Estimates for ideal, clean interfaces

When I4/m Nb5Se4(110) on P4/mmm NbRu(101) is calculated with estimated r²SCAN+rVV10, the ideal work of separation (W_sep) is 2.33 J/m^2.